CdH10C8O12 (P-1) by ML-r2SCAN+rVV10 -> Young's modulus E 38.1 GPa
Fe11 Ga1 Y1 (#63) by ML-PBEsol -> Young's modulus E 205 GPa
Fe1 Mn1 S4 Sn1 (#74) by ML-r2SCAN -> Young's modulus E 73 GPa
Y4Al4O11 (Pm) by ML-r2SCAN -> Young's modulus E 296 GPa
S20 Ti1 Y2 Zn16 (#194) by ML-r2SCAN+rVV10 -> Young's modulus E 83 GPa
SrZnCo(PO4)2 (P-1) by ML-r2SCAN -> Young's modulus E 108 GPa
C3 Mg5 Nb1 (#157) by ML-r2SCAN -> Young's modulus E 101 GPa
Hf1 P1 Pd1 (#62) by ML-PBEsol -> Young's modulus E 178 GPa